crystal, space group, case, method, remark, result
triclinic intermetallic Mg3Ta8Ti8Fe2, "P1, No. 1", -, ML-r2SCAN, -, bulk modulus 120 GPa
Pt3Ag, Pm-3m, "Ag and Pt on each other's sites, charge: 0", ML-r2SCAN, -, energy to exchange two nearby atoms 0.11 eV
"amorphous Hf–Sr–O–N (28.2 at.% Hf, 17.3 at.% Sr, 15.8 at.% O and 38.7 at.% N)", -, -, ML-r2SCAN, a learned potential made the glass, static dielectric constant 18.5
triclinic BiF48K8Rb16Y7, "P-1, No. 2", -, ML-r2SCAN, -, bulk modulus 33.3 GPa
trigonal O6PdRaTe, "P312, No. 149", O interstitial, ML-HSE06, further charges may be stable, transition level above valence band (+1/0) 0.90 eV
Sc2Si2O7 (111) with a Tl (0001) overlayer, -, -, ML-r2SCAN+rVV10 with HSE06 band edges, -, electron barrier 1.82 eV
orthorhombic intermetallic V4AlSn, "Cmmm, No. 65", -, ML-r2SCAN, -, plasma frequency 2.29 eV
monoclinic Na3GaCr2Se6 (sodium gallium chromium selenide), "C2/m, No. 12", -, ML-r2SCAN, -, hole mass 1.28 m_e
Hf4GaAl, Cm, -, ML-r2SCAN, -, plasma frequency 3.30 eV
tetragonal intermetallic LaYPd6, "P4/mmm, No. 123", -, ML-r2SCAN, -, plasma frequency 4.20 eV
PrOF, P4/nmm, at 300 K, ML-r2SCAN+rVV10, -, isotopically pure lattice thermal conductivity 8.1 W/(m K)
YIr/GaSb (001), -, -, ML-r2SCAN with HSE06 band edges, this method failed a lab check, electron barrier 0.14 eV